{"compound": "CaSn", "space_group": "Cmcm", "system": "(001) surface", "method": "ML-r2SCAN meta-GGA", "work function [eV]": 3.7}
{"compound": "LaHf2Ni4Zn2", "space_group": "C2/m, monoclinic", "system": "(20-1) face", "method": "ML-r2SCAN meta-GGA", "work function [eV]": 3.1}
{"compound": "Zr10V3In2Se5S16", "space_group": "Cm", "system": "(001) surface", "method": "ML-r2SCAN meta-GGA", "work function [eV]": 4.4}
{"compound": "SrCaCdBi2", "space_group": "Cmc21", "system": "(001) surface", "method": "ML-r2SCAN+rVV10", "work function [eV]": 3.3}
{"compound": "La3Sn", "space_group": "P42/n", "system": "(130) surface", "method": "ML-GGA-PBEsol", "work function [eV]": 3.0}
{"compound": "SrMg6Si2", "space_group": "P4/mmm, tetragonal", "system": "(102) face", "method": "ML-r2SCAN meta-GGA", "work function [eV]": 3.5}
{"compound": "Lu5S6", "space_group": "P-31c, trigonal", "system": "(0001) face", "method": "ML-r2SCAN meta-GGA", "work function [eV]": 4.2}
{"compound": "Ti12ZnCdGa2", "space_group": "Pmm2, orthorhombic", "system": "(010) face", "method": "ML-r2SCAN+rVV10", "work function [eV]": 4.0}
{"compound": "La4Pd2In5", "space_group": "Pbam, orthorhombic", "system": "(010) face", "method": "ML-r2SCAN meta-GGA", "work function [eV]": 3.4}
{"compound": "Ni3B", "space_group": "Pnma, orthorhombic", "system": "(001) face", "method": "ML-r2SCAN meta-GGA", "work function [eV]": 5.0}
{"compound": "La3NiPt", "space_group": "P21/m", "system": "(201) surface", "method": "ML-r2SCAN meta-GGA", "work function [eV]": 2.7}
{"compound": "Zr18Sn4Sb2C15", "space_group": "P-3m1, trigonal", "system": "(01-12) face", "method": "ML-r2SCAN meta-GGA", "work function [eV]": 3.7}
{"compound": "ErHf6TaCu3Rh", "space_group": "P21/m", "system": "(10-1) surface", "method": "ML-r2SCAN meta-GGA", "work function [eV]": 3.6}
{"compound": "LiRhAl2", "space_group": "R-3m, rhombohedral", "system": "(10-11) face", "method": "ML-r2SCAN meta-GGA", "work function [eV]": 3.4}
{"compound": "SrAg2B2", "space_group": "I4/mmm, tetragonal", "system": "(107) face", "method": "ML-r2SCAN meta-GGA", "work function [eV]": 3.1}
{"compound": "Y2Co5PdB2", "space_group": "P4/mbm", "system": "(111) surface", "method": "ML-r2SCAN meta-GGA", "work function [eV]": 3.5}
{"compound": "LaFe2PN", "space_group": "Cmcm, orthorhombic", "system": "(131) face", "method": "ML-r2SCAN meta-GGA", "work function [eV]": 3.2}
{"compound": "Nb3Bi5Hf", "space_group": "P-3m1, trigonal", "system": "(21-32) face", "method": "ML-r2SCAN+rVV10", "work function [eV]": 4.3}
{"compound": "ZrTa5N10", "space_group": "Amm2", "system": "(010) surface", "method": "ML-r2SCAN meta-GGA", "work function [eV]": 4.7}
{"compound": "La2Mg2Tl2O", "space_group": "C2/m, monoclinic", "system": "(31-2) face", "method": "ML-r2SCAN meta-GGA", "work function [eV]": 3.4}
{"compound": "DyIr2Si2", "space_group": "I4/mmm", "system": "(101) surface", "method": "ML-r2SCAN meta-GGA", "work function [eV]": 3.8}
{"compound": "TiMo6S8", "space_group": "R-3, rhombohedral", "system": "(10-11) face", "method": "ML-r2SCAN meta-GGA", "work function [eV]": 4.9}
{"compound": "In2Ti6N7", "space_group": "R-3m, rhombohedral", "system": "(0001) face", "method": "ML-GGA-PBEsol", "work function [eV]": 3.8}
{"compound": "TiRh2C2", "space_group": "Immm, orthorhombic", "system": "(013) face", "method": "ML-r2SCAN meta-GGA", "work function [eV]": 4.4}
{"compound": "Ag2AuGeTe4", "space_group": "I-42m, tetragonal", "system": "(110) face", "method": "ML-r2SCAN meta-GGA", "work function [eV]": 5.3}
{"compound": "ScAs2Si2", "space_group": "I4/mmm, tetragonal", "system": "(103) face", "method": "ML-r2SCAN meta-GGA", "work function [eV]": 4.5}
{"compound": "Hf2MoTm", "space_group": "Fm-3m", "system": "(110) surface", "method": "ML-r2SCAN meta-GGA", "work function [eV]": 3.8}
{"compound": "Mg2Ni3Sn3Au", "space_group": "P3m1, trigonal", "system": "(11-20) face", "method": "ML-r2SCAN meta-GGA", "work function [eV]": 4.3}
{"compound": "YTi9In6Au4", "space_group": "Cm", "system": "(010) surface", "method": "ML-r2SCAN meta-GGA", "work function [eV]": 4.1}
{"compound": "BaPt2Bi", "space_group": "P312", "system": "(10-12) surface", "method": "ML-r2SCAN meta-GGA", "work function [eV]": 3.4}
{"compound": "TiVB2", "space_group": "Amm2, orthorhombic", "system": "(122) face", "method": "ML-r2SCAN meta-GGA", "work function [eV]": 4.2}
{"compound": "Mg2AgB3", "space_group": "Cmcm", "system": "(131) surface", "method": "ML-r2SCAN meta-GGA", "work function [eV]": 3.9}